Estimates for ideal, clean interfaces

compound; method; W_sep [J/m²]
NaMgF3(001) [Pnma]/YAlO3(001) [Pnma] stack; ML-estimated r²SCAN+rVV10; 2.2